# ML estimates for real and hypothetical materials

## TiAl(101) on C(111) (diamond structure)
ML-r²SCAN+rVV10 with HSE06 band edges results
Schottky barrier Φn: 3.94 eV

## PdCu2AgCl6 (space group #15)
ML-HSE06 hybrid DFT results
predicted electronic band gap: 0.10 eV

## Sr2SnO4 (space group Cmce), (112) surface
ML-r2SCAN meta-GGA results
valence band maximum below the vacuum level: 5.07 eV

## Pd3Bi2As2 (space group P21/c), (20-1) surface
ML-r2SCAN meta-GGA results
surface energy γ: 0.60 J m⁻²

## junction between In0.1875Al0.8125As0.6875P0.3125 and GaSb0.5P0.5 on a (110) InP substrate
ML-HSE06 with spin–orbit coupling results
remark: this method failed a lab check
valence band step from GaP0.5Sb0.5 to In0.1875Al0.8125As0.6875P0.3125: -0.72 eV

## ScRhMn4 (space group #38), (113) surface
ML-r2SCAN meta-GGA results
surface energy γ: 1.75 J m⁻²

## ML SnSe2 on a Tl (10-10) electrode
ML-r²SCAN+rVV10 with HSE06 band edges results
remark: this method failed a lab check
Schottky barrier Φn: 0.05 eV

## Zn2SnSb2 (space group I4cm)
ML-r²SCAN+rVV10 results
predicted electronic band gap: 0.00 eV

## orthorhombic GdScO3 (110)/tetragonal AcOBr (001)
ML-r²SCAN+rVV10 results
remark: this method failed a lab check
work per unit area to separate the interface into two free surfaces: 0.50 J m⁻²

## Sr2Zr3O8 (space group C2/m), Co on Zr's site
ML-r²SCAN with HSE06 band edges results
remark: further charges may be stable
acceptor level (1-/0) above Ev: 2.16 eV

## TiSi2 (010) (Cmcm) on tetragonal Zn3P2 (001)
ML-r²SCAN+rVV10 with HSE06 band edges results
remark: this method failed a lab check
Schottky barrier Φn: 0.84 eV

## melt-quenched amorphous 52.3Al2O3-43.8SrO-3.9La2O3 (mol%)
ML-r²SCAN with HSE06's shift results
remark: a learned potential made the glass; this method failed a lab check
predicted Tauc optical gap: 5.58 eV

## TaCs10AsS8F4 (space group #44), (010) surface
ML-r2SCAN meta-GGA results
surface energy γ: 0.17 J m⁻²

## GaRuSc (space group #189)
ML-r2SCAN meta-GGA results
ΔHf: -0.59 eV per atom

## Mo2SrO4 (space group #1), neutral missing oxygen atom (v_O), in the oxygen-rich limit
ML-r2SCAN meta-GGA results
E_form: 4.96 eV

## YIFe8B2 (space group P6/mmm)
ML-r2SCAN meta-GGA results
ΔHf: -0.10 eV per atom